Every entry in this file is a machine-learned estimate of what the listed functional would return, not a calculated or measured result. Some random noise has been added.

Question: For F at an interstitial site at the interface between Yb and Ge(110) (remark: an idealized interface), what is the dopant segregation energy in surrogate r2SCAN? Answer: -3.2 eV.
Q: What is the surrogate r2SCAN segregation energy (minimum dopant energy over interface sites minus its energy within the semiconductor) for Al on a host lattice site in the interfacial region of HfRh (relaxed from COD 1522742)/Si(111) (remark: an idealized interface)? A: about -1.3 eV.
Next is one H atom in an interstitial position at the junction of VSi2 and SiGe(001) (remark: an idealized interface), where surrogate r2SCAN puts the segregation energy at -2.1 eV.
If you need the segregation energy (dopant energy at the best interface site minus that inside the semiconductor) for one Sc atom in an interstitial position in the interfacial region of ZrVSi/Si(110) (remark: an idealized interface), surrogate r2SCAN gives -2.11 eV.
The short answer is that the surrogate r2SCAN segregation energy (energy change on moving the dopant from inside the semiconductor to its most stable interface site) for N on the Si sublattice at the amorphous SiO1.22N0.52/Si(001) interface (remark: an idealized interface; a learned potential made the glass) is -2.0 eV.
Checked the surrogate r2SCAN dopant segregation energy (best interface site relative to the semiconductor interior, negative if the interface is preferred) for the amorphous SiO1.22N0.52/SiGe(001) interface with interstitial Co (remark: an idealized interface; a learned potential made the glass) and got 0.0 eV.
If you need the segregation energy (negative when the best interface site is more stable than a site inside the semiconductor) for one F atom in an interstitial position at the buried interface of Re2P-covered Si(001) (remark: an idealized interface), surrogate r2SCAN gives -1.76 eV.
The value we adopt for the surrogate r2SCAN segregation energy of an extra B atom between lattice sites where HfRh3 meets Si(110) (remark: an idealized interface) is about -4.4 eV.
Here the best-site segregation energy for B at a site normally held by Si at the interface that Si(001) forms with amorphous Ta0.7Ga0.3O2.2 (remark: an idealized interface; a learned potential made the glass) is given by surrogate r2SCAN as about -0.4 eV.
The value we adopt for the surrogate r2SCAN dopant segregation energy of interstitial Ti where Au meets Ge(111) (remark: an idealized interface) is -1.6 eV.
Estimated bulk-to-interface transfer energy (dopant energy at the best interface site minus that in the semiconductor) for the Te_Ge substitutional defect at the interface of amorphous HfO2 on Ge(001) (remark: an idealized interface; a learned potential made the glass) (surrogate r2SCAN): -0.9 eV.
In this work, the segregation energy per atom (most stable interface position minus a position inside the semiconductor) for the Pd (fcc)/Ge(001) interface with the C_Ge substitutional defect (remark: an idealized interface) at the surrogate r2SCAN level is -0.4 eV.
Turning to interstitial Zn located at the Si(110)/NbH2 boundary (remark: an idealized interface), the surrogate r2SCAN minimum segregation energy (interface minus semiconductor interior, at the most favourable site) amounts to -1.9 eV.
Here the segregation energy (negative when the best interface site is more stable than a site inside the semiconductor) for an extra Pd atom between lattice sites at the junction of Hf3Ge2 and Si(001) (remark: an idealized interface) is given by surrogate r2SCAN as -1.6 eV.
